SrPbSeS in P4/mmm | ML-r²SCAN+rVV10 | m_h: 0.155 mₑ
Rb5Na6Li4Tl2In3F30 in P2 | ML-r2SCAN | m_h: 20.5 mₑ
trigonal MnSbS2I in No. 150 | ML-r²SCAN+rVV10 | m_h: 1.79 mₑ
triclinic Sc3F8·2H2O in No. 2 | ML-r²SCAN+U | m_h: 16.6 mₑ
LiTl2ErCl6 in C2/m | ML-r²SCAN+rVV10 | m_h: 1.64 mₑ
cubic K2MoO4 in No. 227 | ML-r²SCAN+rVV10, averaged at 300 K | mean hole effective mass m_h*: 7.2 mₑ
rhombohedral Cu2FeTaO6 in No. 146 | ML-r²SCAN+U | m_h: 5.2 mₑ
rhombohedral Ca10Mg2Cd5Hg3S20 in No. 166 | ML-r²SCAN+rVV10 | m_h: 1.27 mₑ
orthorhombic Sr2SnSeS3 in No. 40 | ML-r²SCAN+rVV10 | m_h: 1.63 mₑ
Ac4Bi2Se3N6 in C2/c | ML-r2SCAN | m_h: 1.11 mₑ
orthorhombic K3CeBi2S6 in No. 69 | ML-r²SCAN+rVV10 | m_h: 39 mₑ
Sr4P6N12O in I-43m | ML-r2SCAN | m_h: 2.28 mₑ
tetragonal H6C13N2Cl6O2 in No. 81 | ML-r²SCAN+rVV10 | m_h: 8.5 mₑ
orthorhombic YMg2TaN4 in No. 31 | ML-r2SCAN | m_h: 2.12 mₑ
triclinic NbTl2Cr4Bi2P2O23 in No. 2 | ML-r²SCAN+U | m_h: 7.7 mₑ
orthorhombic K4HBr3 in No. 65 | ML-r²SCAN+rVV10 | m_h: 9.5 mₑ